Mn₃V₁₀N₂O₁₂ (space group #193) / ML-DFT (r2SCAN) / mean linear CTE at 300 K: 7.5 ×10⁻⁶ K⁻¹
TaIrPd₂ intermetallic (space group #139) / ML-r²SCAN, quasi-harmonic to first order / average linear CTE at 300 K (r2SCAN): 8.2 ×10⁻⁶ K⁻¹
Sr₂TiBe₂GeO₈ (space group #122) / ML-r²SCAN, quasi-harmonic to first order / average linear CTE at 300 K (r2SCAN): 7.0 ×10⁻⁶ K⁻¹
LiB (lithium boride) (space group #62) / ML-r²SCAN, quasi-harmonic to first order / average linear CTE at 300 K (r2SCAN): 21.8 ×10⁻⁶ K⁻¹
GaTiN2 (space group P4/mmm) / ML-DFT (r2SCAN) / mean linear CTE at 300 K: 11.5 ×10⁻⁶ K⁻¹
Rh₃Ga intermetallic (space group #221) / ML-r²SCAN, quasi-harmonic to first order / average linear CTE at 300 K (r2SCAN): 11.0 ×10⁻⁶ K⁻¹
GdZn₁₈Ni₆Au intermetallic (space group #72) / ML-r²SCAN, quasi-harmonic to first order / average linear CTE at 300 K (r2SCAN): 15.8 ×10⁻⁶ K⁻¹
Hf3TiSn2O12 (space group P21) / ML-DFT (r2SCAN) / mean linear CTE at 300 K: 5.3 ×10⁻⁶ K⁻¹